Surrogate-model predictions

We ran surrogate r2SCAN+rVV10 on the NbC(100) [Fm-3m]/Mo5Ge3(100) [I4/mcm] interface and found that its work of separation is 1.78 J/m². When the Pd(001)/orthorhombic perovskite-structured SrSnO3(001) interface is calculated with surrogate r2SCAN+rVV10 (remark: this method failed a lab check: a work of adhesion's change between two substrates), the work of separation is 1.76 J/m².